Estimates, from a fitted model

# ML-estimated band gap [electron volts]; ML-estimated compression modulus [GPa]
HfH6O2F6: 8.32 24.5
Cd12Ge17(Tb4O29)2: 3.96 120
Nd4Te3S4: 1.34 56
Ag3TaNa2Ba3Te8: 1.06 29.2
Cs2Ge3C3O9F2: 5.24 22.8
NiW0.64Te0.36O4: 2.78 165
CsAu0.75Bi0.25I3: 1.34 13.6
Ho3PrSe6: 1.53 68